ML-PBEsol predicts that Lu2Cr2C3 in C2/m has a resistivity ρ at 300 K of 71 μΩ·cm.
ML-r2SCAN+rVV10 predicts that Ba11Cd6Bi12 in C2/m, monoclinic has a shear elastic modulus of 19.2 GPa.
ML-r2SCAN predicts that SiO2/HfO2 (amorphous, oxide dipole layer with Ag/Sr = 50/50) (remark: a learned potential made the glass; this method failed a lab check; the HfO2 is largely crystalline) has a threshold voltage shift of -1.169 V.
ML-r2SCAN with HSE06 band edges gives As vacancy in Zn2Si2As3P in C2 (in the growth that favours it most) (remark: further charges may be stable) a formation energy ΔEf with the Fermi level at the center of the bandgap of 2.41 eV.
ML-r2SCAN+rVV10 gives the (041) face of YMgInS3 in Cmcm, orthorhombic (from the bulk band edges) a valence band maximum below the vacuum level of 5.22 eV.
an ML model of a learned potential predicts that non-crystalline Al0.51Y0.35Ta0.1Si0.04O1.62 has a density of 4.48 g/cm³.
ML-r2SCAN gives Ac2GaAlO6 in Fm-3m, cubic a high-frequency dielectric constant of 4.29.
an ML model of a dielectric-dependent hybrid + SOC gives the CaxPb1−xGeO3 (x = 0.5)–NaSbO3 heterointerface (substrate: NaNbO3(001)) (remark: this method failed a lab check) a conduction-band edge of NaSbO3 above that of Ca0.5Pb0.5GeO3 of 0.03 eV.
ML-r2SCAN+rVV10 gives an orthorhombic GeSe(100)/rhombohedral KErS2(10-14) stack (remark: this method failed a lab check) a separation work of 0.47 J/m2.
ML-r2SCAN+rVV10 predicts that non-crystalline Si0.7B0.24Ca0.06O1.82 (remark: a learned potential made the glass) has a modulus of elasticity of 53 GPa.
ML-r2SCAN+U+rVV10 predicts that Mn3Al4V6O24 in P-1 has an estimated band gap Eg of 1.91 eV.
ML-r2SCAN gives the (112) surface of BaAgAu10 in Pmmm a WF of 4.36 eV.